Values estimated by a neural network for known or invented materials:

[ML-r²SCAN+rVV10] Hg3Sb2P4 (C2/c): estimated bandgap = 0.62 eV
[ML-r²SCAN] Ga2Sn2S5 (Pbca): formation energy = -0.66 eV atom⁻¹
[ML-r²SCAN+rVV10] OsAg3Br8 (C222): estimated bandgap = 0.00 eV
[an ML model of a dielectric-dependent hybrid+SOC] LaGaO3/PbZr0.5Ge0.5O3 on La0.5Bi0.5AlO3(001) (remark: this method failed a lab check): hole barrier from LaGaO3 into PbZr0.5Ge0.5O3 = -1.03 eV
[ML-r²SCAN+rVV10] Pm-3m CoAl(110) on Fm-3m ThN(111), fit 3 (remark: this method failed a lab check): work of separation = 3.57 J/m^2
[ML-r²SCAN+rVV10] CoB(110)/ZnSiAs2(110) (remark: this method failed a lab check): work of separation = 2.20 J/m^2
[ML-r²SCAN] interface between Mg and diamond(100): γ_int = 3.50 J/m^2
[ML-r²SCAN+rVV10] cubic CdS(110)/Ga2Se3(010) (remark: this method failed a lab check): work of separation = 0.89 J/m^2
[ML-r²SCAN with HSE06 band edges] KNaLiAs (Pmn21), Al on Na's site, in the growth that favours it most (remark: further charges may be stable): formation energy (EF = Eg/2) = 0.89 eV
[ML-HSE06] Li2S (P6_3/mmc): estimated bandgap = 4.04 eV
[ML-r²SCAN] Ni4MnEr (F-43m): formation energy = -0.33 eV atom⁻¹
[ML-r²SCAN+rVV10] RbB3S5 (Pna2_1): bulk elastic modulus = 25.7 GPa
[ML-r²SCAN] Ca4Si2Ag4CO12 (R-3c), temperature: 300: directionally averaged lattice thermal conductivity κl at room temperature for a monoisotopic composition (Peierls–Boltzmann equation, r2SCAN) = 1.14 W m-1 K-1
[ML-r²SCAN+rVV10] Fm-3m BaSe(100) on Cmcm Pd3S(001) (remark: this method failed a lab check): work of separation = 1.38 J/m^2
[ML-r²SCAN] V3W/a-HfO2 gate stack (remark: a learned potential made the glass; this method failed a lab check): effective metal work function = 3.77 eV
[ML-r²SCAN+rVV10] amorphous La67Te33 oxide (remark: a learned potential made the glass): modulus of elasticity = 59 GPa
[ML-r²SCAN+rVV10 with HSE06 band edges] Ni(001) on HfGeO4(001) (scheelite structure): Schottky barrier Φn = 2.07 eV
[ML-r²SCAN+rVV10] Ba2SiTe5 (I4mm): G = 12.4 GPa
[ML-r²SCAN] Re5MoB2 (Amm2): unscreened plasma frequency = 4.68 eV
[ML-r²SCAN] Zn3Sr2As2O2(103) surface (I4/mmm), from the bulk band edges: ionization energy = 3.63 eV
[ML-r²SCAN] RuMo15W16 (Immm): estimated bandgap = 0.00 eV
[ML-r²SCAN+rVV10] glassy Ta-W-O (cation ratio Ta:W = 81:19) (remark: a learned potential made the glass): formation energy per atom = -2.86 eV atom⁻¹
[ML-r²SCAN] PdGeS (Pca2_1): ε_elec from r2SCAN = 22.6
[ML-r²SCAN] Cu2Mn2NpC (P2/m), neutral manganese vacancy (V(Mn)), under manganese-rich conditions: defect formation enthalpy ΔHf = 1.82 eV